compound & space group & method & modulus of elasticity in shear [GPa] \\
\hline
cubic HfTa$_2$Nb$_3$Ge$_{12}$ & Fm$\bar{3}$, no. 202 & ML-DFT (r2SCAN) & 105 \\